ML-r²SCAN predicts that the CoGa$_{5}$(BS$_{3}$)$_{6}$(122) surface (#2) has an adsorption energy of OH by r2SCAN of 0.31 eV.
ML-r²SCAN predicts that the Mg$_{7}$PtGe$_{2}$(11$\bar{2}$0) surface (#156) has an adsorption energy of H2O by r2SCAN of -0.97 eV.
an ML model of the study of adsorption in HSE06 (starting from r2SCAN's structures) predicts that the Zr$_{6}$RhAu(100) surface (#200) has an adsorption energy of O by HSE06 of -3.27 eV.
ML-RPBE gives the ordered Al$_{0.8}$Ga$_{0.2}$(001) surface (#2) an adsorption energy of H by RPBE of 0.30 eV.
ML-RPBE predicts that the ZnSi$_{2}$MoP$_{5}$(1$\bar{2}$0) surface (#2) has an adsorption energy of O by RPBE of -0.36 eV.
ML-RPBE predicts that the Rh$_{4}$Si(110) surface (#87) has an adsorption energy of N by RPBE of -0.12 eV.
an ML model of the study of adsorption in HSE06+D4 (starting from r2SCAN's structures) gives the Al$_{2}$Te$_{2}$S(150) surface (#36) an adsorption energy of O by HSE06+D4 of 0.24 eV.
an ML model of the study of adsorption in HSE06+D4 (starting from r2SCAN's structures) predicts that the Sr$_{3}$BiV$_{3}$O$_{12}$(001) surface (#12) has an adsorption energy of CO by HSE06+D4 of -0.35 eV.
ML-r²SCAN predicts that the (100) surface of ScZr3P4 (Pm-3m) has an adsorption energy of O by r2SCAN of -0.64 eV.
ML-r²SCAN gives the (011) surface of V2Co3Ir3 (Immm) an adsorption energy of H by r2SCAN of -0.80 eV.
ML-RPBE predicts that the Zr$_{2}$BSn(110) surface (#225) has an adsorption energy of OH by RPBE of -1.65 eV.
ML-RPBE predicts that the Ba$_{6}$Ir$_{3}$Se$_{3}$O$_{28}$(102) surface (#129) has an adsorption energy of H by RPBE of -1.96 eV.
an ML model of the study of adsorption in HSE06 (starting from r2SCAN's structures) gives the TiV$_{5}$C$_{3}$(010) surface (#12) an adsorption energy of H by HSE06 of -1.29 eV.
ML-r²SCAN gives the Mn$_{6}$Ga$_{5}$Co$_{4}$Rh$_{15}$(11$\bar{1}$) surface (#15) an adsorption energy of OOH by r2SCAN of 2.78 eV.
ML-RPBE gives the Zr$_{2}$BeP$_{2}$(10$\bar{1}$1) surface (#194) an adsorption energy of O by RPBE of -2.35 eV.
an ML model of the study of adsorption in HSE06+D4 (starting from r2SCAN+rVV10's structures) gives the Ba$_{4}$Pd$_{3}$Cu(210) surface (#25) an adsorption energy of H by HSE06+D4 of -0.56 eV.
ML-RPBE gives the Zr$_{4}$AlPb$_{2}$N$_{2}$(20$\bar{2}$1) surface (#194) an adsorption energy of H by RPBE of -0.64 eV.
ML-r²SCAN predicts that the ordered Hf$_{0.75}$Zr$_{0.25}$NbB$_{2}$(100) surface (#10) has an adsorption energy of S by r2SCAN of -3.67 eV.
ML-r²SCAN gives the YNi$_{2}$CuZn$_{2}$(010) surface (#65) an adsorption energy of Cl by r2SCAN of -2.66 eV.
ML-RPBE predicts that the (110) surface of CaOTl2 (P4/mmm) has an adsorption energy of O by RPBE of 0.95 eV.
ML-r²SCAN predicts that the V$_{5}$Fe$_{9}$B$_{10}$Ru$_{6}$(131) surface (#42) has an adsorption energy of HCOO by r2SCAN of -2.75 eV.
an ML model of the study of adsorption in HSE06+D4 (starting from r2SCAN's structures) predicts that the (31-1) surface of PaTa3Cr6 (P21/m) has an adsorption energy of H by HSE06+D4 of -1.22 eV.
ML-RPBE predicts that the (10-11) surface of Pt3Se2O2 (R-3m) has an adsorption energy of H by RPBE of -0.45 eV.
ML-r²SCAN predicts that the CoNi$_{2}$P$_{6}$(11$\bar{2}$0) surface (#164) has an adsorption energy of OH by r2SCAN of -0.43 eV.
an ML model of the study of adsorption in HSE06 (starting from r2SCAN's structures) gives the Ge$_{2}$Pd(110) surface (#74) an adsorption energy of N by HSE06 of 1.00 eV.
ML-r²SCAN predicts that the (311) surface of CdMg2S4 (Fd-3m) has an adsorption energy of H by r2SCAN of -0.52 eV.
ML-RPBE predicts that the CaGa$_{2}$H$_{2}$(0001) surface (#164) has an adsorption energy of H by RPBE of 0.19 eV.
ML-r²SCAN gives the (310) surface of LiMo4C4 (I4/m) an adsorption energy of CO by r2SCAN of -1.82 eV.
ML-BEEF-vdW, on RPBE's structures predicts that the MgZn$_{11}$Ti$_{24}$O$_{60}$(132) surface (#44) has an adsorption energy of H by BEEF-vdW of -0.02 eV.
ML-RPBE predicts that the (001) surface of NdCoZn3 (I-4m2) has an adsorption energy of C by RPBE of 2.49 eV.
ML-BEEF-vdW, on RPBE's structures gives the (100) surface of Ca2Rh2Sn (C2/c) an adsorption energy of Cl by BEEF-vdW of -2.39 eV.
ML-RPBE predicts that the Nb$_{4}$Fe$_{3}$Pt$_{4}$Rh$_{4}$F(101) surface (#47) has an adsorption energy of C by RPBE of 1.86 eV.